Estimated by a model fitted to DFT

{"compound": "hexagonal MoSe2(0001) on an orthorhombic BaCu2Se2(001) substrate", "method": "ML-predicted r2SCAN+rVV10", "work of interfacial separation [J/m2]": 0.4}
{"compound": "δ-NbN(100) on a tetragonal TiSb2(101) substrate", "method": "ML-predicted r2SCAN+rVV10", "work of interfacial separation [J/m2]": 1.4}
{"compound": "orthorhombic Ca2SiO4(100) on a SiO2(100) (P41212) substrate", "method": "ML-predicted r2SCAN+rVV10", "work of interfacial separation [J/m2]": 3.1}
{"compound": "cubic Ta3Al2C(100) on a triclinic HfZrO4(001) [baddeleyite (001)] substrate", "method": "ML-predicted r2SCAN+rVV10", "remark": "this method failed a lab check: work of separation", "work of interfacial separation [J/m2]": 2.5}
{"compound": "tetragonal Nb3Si2(100) on a C40 NbGe2(10-10) substrate", "method": "ML-predicted r2SCAN+rVV10", "work of interfacial separation [J/m2]": 3.7}
{"compound": "P6/mmm ScB2(11-20) on Fm-3m LaN(100)", "method": "ML-predicted r2SCAN+rVV10", "remark": "this method failed a lab check: work of separation", "work of interfacial separation [J/m2]": 1.4}
{"compound": "Fd-3m YRh2(110) on P63mc AlN(11-20)", "method": "ML-predicted r2SCAN+rVV10", "remark": "this method failed a lab check: work of separation", "work of interfacial separation [J/m2]": 2.3}
{"compound": "orthorhombic ZrGe2(010) on a monoclinic AlNbO4(20-1) substrate", "method": "ML-predicted r2SCAN+rVV10", "remark": "this method failed a lab check: work of separation", "work of interfacial separation [J/m2]": 0.7}
{"compound": "hexagonal LaGa2(10-12) on a monoclinic TiO(20-1) substrate", "method": "ML-predicted r2SCAN+rVV10", "work of interfacial separation [J/m2]": 1.6}
{"compound": "P-6m2 MoP(10-11) on P42/mnm V8N(110)", "method": "ML-predicted r2SCAN+rVV10", "work of interfacial separation [J/m2]": 4.7}
{"compound": "cubic YPt3(110) on a cubic SrHg(110) substrate", "method": "ML-predicted r2SCAN+rVV10", "work of interfacial separation [J/m2]": 3.5}
{"compound": "L21 Co2FeAl(100) on a hexagonal Hf3Al3C5(0001) substrate", "method": "ML-predicted r2SCAN+rVV10", "work of interfacial separation [J/m2]": 3.9}
{"compound": "Pm-3m LaCd(110) on F-43m GaAs(110)", "method": "ML-predicted r2SCAN+rVV10", "remark": "this method failed a lab check: work of separation", "work of interfacial separation [J/m2]": 1.9}
{"compound": "trigonal Co2AlSi2(0001) on a cubic KBr(100) substrate", "method": "ML-predicted r2SCAN+rVV10", "remark": "this method failed a lab check: work of separation", "work of interfacial separation [J/m2]": 0.4}
{"compound": "orthorhombic TiSi(210) on a cubic La(111) substrate", "method": "ML-predicted r2SCAN+rVV10", "work of interfacial separation [J/m2]": 2.4}
{"compound": "rhombohedral CrCl3(0001) on a L-Mg2NF(001) substrate", "method": "ML-predicted r2SCAN+rVV10", "work of interfacial separation [J/m2]": 0.3}
{"compound": "cubic Mo3Ge(100) on a delafossite CuCrO2(1-102) substrate", "method": "ML-predicted r2SCAN+rVV10", "remark": "this method failed a lab check: work of separation", "work of interfacial separation [J/m2]": 1.9}
{"compound": "marcasite-type CuSe2(001) on an emplectite BiCuS2(001) substrate", "method": "ML-predicted r2SCAN+rVV10", "remark": "this method failed a lab check: work of separation", "work of interfacial separation [J/m2]": 0.6}
{"compound": "Fd-3m LaRu2(111) on Cmcm BaPdS2(110)", "method": "ML-predicted r2SCAN+rVV10", "remark": "this method failed a lab check: work of separation", "work of interfacial separation [J/m2]": 1.8}
{"compound": "bcc Li(100) on a cubic LaSn3(100) substrate", "method": "ML-predicted r2SCAN+rVV10", "work of interfacial separation [J/m2]": 1.9}
{"compound": "L21 Co2MnAl(111) on a MAX-phase Ti2GaN(0001) substrate", "method": "ML-predicted r2SCAN+rVV10", "work of interfacial separation [J/m2]": 5}
{"compound": "P63/mmc Ru(0001) on Pnma Cr3C(010)", "method": "ML-predicted r2SCAN+rVV10", "work of interfacial separation [J/m2]": 6.4}
{"compound": "Pnma NiSi(111) on R-3 CaMgC2O6(21-34)", "method": "ML-predicted r2SCAN+rVV10", "remark": "this method failed a lab check: work of separation", "work of interfacial separation [J/m2]": 1}
{"compound": "MAX-phase V2GaC(0001) on a CrB-type NiB(110) substrate", "method": "ML-predicted r2SCAN+rVV10", "work of interfacial separation [J/m2]": 4.7}
{"compound": "cubic TmMg(110) on an orthorhombic Sr2SnS4(100) substrate", "method": "ML-predicted r2SCAN+rVV10", "remark": "this method failed a lab check: work of separation", "work of interfacial separation [J/m2]": 1.9}
{"compound": "orthorhombic Zn2SnO4(001) [spinel (100)] on an orthorhombic MgTe2O5(110) substrate", "method": "ML-predicted r2SCAN+rVV10", "work of interfacial separation [J/m2]": 1.2}
{"compound": "delafossite PtCoO2(0001) on a monoclinic LaNbO4(010) substrate", "method": "ML-predicted r2SCAN+rVV10", "remark": "this method failed a lab check: work of separation", "work of interfacial separation [J/m2]": 2}
{"compound": "orthorhombic SrSn(001) on a monoclinic Ga2Se3(010) substrate", "method": "ML-predicted r2SCAN+rVV10", "remark": "this method failed a lab check: work of separation", "work of interfacial separation [J/m2]": 1.1}
{"compound": "P63/mmc Sr(0001) on P63/mmc Er(0001)", "method": "ML-predicted r2SCAN+rVV10", "work of interfacial separation [J/m2]": 1.4}
{"compound": "rock-salt KI(100) on a cubic SrSe(100) substrate", "method": "ML-predicted r2SCAN+rVV10", "work of interfacial separation [J/m2]": 0.2}
{"compound": "C15 HfMo2(100) on a tetragonal TaP(001) substrate", "method": "ML-predicted r2SCAN+rVV10", "work of interfacial separation [J/m2]": 5.2}
{"compound": "fluorite-type NiSi2(110) on an orthorhombic La2TiO5(001) substrate", "method": "ML-predicted r2SCAN+rVV10", "remark": "this method failed a lab check: work of separation", "work of interfacial separation [J/m2]": 1.6}